Learned estimates of DFT results for known or invented materials (not simulated directly)

Na in Pd at 850 K by ML-r²SCAN => GB segregation free energy -0.2 eV
Bi dissolved in Ru at 450 K by ML-r²SCAN => GB segregation free energy -1.1 eV
Pb dissolved in Ag at 600 K by ML-r²SCAN => GB segregation free energy -0.3 eV
Mn dissolved in Au at 600 K by ML-r²SCAN => GB segregation free energy 0.0 eV
Hf dissolved in Al at 400 K by ML-r²SCAN => GB segregation free energy -0.4 eV
Ga dissolved in Ir at 550 K by ML-r²SCAN => GB segregation free energy -0.4 eV
Cd dissolved in Cu at 450 K by ML-r²SCAN => GB segregation free energy -0.5 eV
Hf dissolved in Al at 600 K by ML-r²SCAN => GB segregation free energy -0.3 eV
Li dissolved in Co at 500 K by ML-r²SCAN => GB segregation free energy -0.3 eV
Ru dissolved in Al at 500 K by ML-r²SCAN => GB segregation free energy -0.5 eV
Rh in Cu at 500 K by ML-r²SCAN => GB segregation free energy -0.1 eV
Te in Ni at 900 K by ML-r²SCAN => GB segregation free energy -0.9 eV
Rh dissolved in Cu at 800 K by ML-r²SCAN => GB segregation free energy -0.1 eV
Re dissolved in Al at 450 K by ML-r²SCAN => GB segregation free energy -0.3 eV
Br dissolved in Cu at 550 K by ML-r²SCAN => GB segregation free energy -1.1 eV
As dissolved in Co at 550 K by ML-r²SCAN => GB segregation free energy -0.6 eV
Ga dissolved in Ti at 550 K by ML-r²SCAN => GB segregation free energy -0.2 eV
Sn dissolved in Ti at 650 K by ML-r²SCAN => GB segregation free energy -0.2 eV
In dissolved in Ni at 400 K by ML-r²SCAN => GB segregation free energy -0.7 eV
Ba dissolved in Ir at 800 K by ML-r²SCAN => GB segregation free energy -2.7 eV
La in hcp Co at 450 K by ML-r²SCAN => GB segregation free energy -1.8 eV
Na in Ta at 550 K by ML-r²SCAN => GB segregation free energy -1.0 eV
Co dissolved in Ti at 900 K by ML-r²SCAN => GB segregation free energy -0.7 eV
Au dissolved in Pt at 700 K by ML-r²SCAN => GB segregation free energy -0.2 eV